Learned estimates of DFT results for materials that may not exist (not simulated directly):

When a LaGa<sub>2</sub>/c-BN(001) Schottky junction is calculated with ML-r2SCAN, the interface energy is 3.7 J m-2.
We ran ML-r2SCAN on a niobium disilicide/aluminum phosphide (110) Schottky junction and found that its interface energy is 1.7 J m-2.
We ran ML-r2SCAN on a magnesium/boron arsenide (001) Schottky junction and found that its interface energy is -0.1 J m-2.
When a gadolinium disilicide/F-terminated diamond(100) Schottky junction is calculated with ML-r2SCAN, the interface energy is -3.5 J m-2.
We ran ML-r2SCAN on RhBi on 6H-SiC(0001) and found that its interface energy is 0.8 J m-2.
We ran ML-r2SCAN on an Er<sub>3</sub>Si<sub>5</sub>/Ga<sub>2</sub>AsSb(110) Schottky junction and found that its interface energy is 0.1 J m-2.
When a zirconium dodecaboride/boron arsenide (110) Schottky junction is calculated with ML-r2SCAN, the interface energy is 1.8 J m-2.
We ran ML-r2SCAN on a palladium monosilicide/O-terminated diamond(111) Schottky junction and found that its interface energy is -4.2 J m-2.
We ran ML-r2SCAN on an YSn<sub>3</sub>/zinc sulfide (001) Schottky junction and found that its interface energy is -0.4 J m-2.
We ran ML-r2SCAN on Nb3Ga2 on Si(111), with segregated S and found that its interface energy is 0.5 J m-2.
When a Zr<sub>3</sub>Ir/silicon(100) Schottky junction is calculated with ML-r2SCAN, the interface energy is -0.4 J m-2.
When a pentaniobium trisilicide/β-Ga<sub>2</sub>O<sub>3</sub>(100) Schottky junction is calculated with ML-r2SCAN, the interface energy is 0.8 J m-2.
When an Au<sub>3</sub>Cu/gallium nitride (10-10) Schottky junction is calculated with ML-r2SCAN, the interface energy is 1.5 J m-2.
We ran ML-r2SCAN on Cd on GaSb(110) and found that its interface energy is 0.5 J m-2.
We ran ML-r2SCAN on a ScRh<sub>3</sub>/In<sub>2</sub>AsP(001) Schottky junction and found that its interface energy is -0.3 J m-2.
When Bi on InGaP2(110) is calculated with ML-r2SCAN, the interface energy is 0.6 J m-2.
We ran ML-r2SCAN on ErGa2 on Si(001), with segregated Bi and found that its interface energy is 0.9 J m-2.
When a diyttrium carbide/silicon(110) Schottky junction, with segregated Hf is calculated with ML-r2SCAN, the interface energy is -0.4 J m-2.
When a trimolybdenum silicide/3C-SiC(110) Schottky junction is calculated with ML-r2SCAN, the interface energy is 2.7 J m-2.
We ran ML-r2SCAN on Cr3Si on AlAs(001) and found that its interface energy is 2.2 J m-2.
When a Hf<sub>2</sub>Pd/germanium(110) Schottky junction is calculated with ML-r2SCAN, the interface energy is 0.3 J m-2.
We ran ML-r2SCAN on a Sc<sub>3</sub>In/O-terminated diamond(110) Schottky junction and found that its interface energy is -5.5 J m-2.
We ran ML-r2SCAN on a LaPt<sub>5</sub>/Cd<sub>2</sub>SeTe(001) Schottky junction and found that its interface energy is 0.3 J m-2.
We ran ML-r2SCAN on a dinickel germanide/Cd<sub>2</sub>SeTe(001) Schottky junction and found that its interface energy is 1.1 J m-2.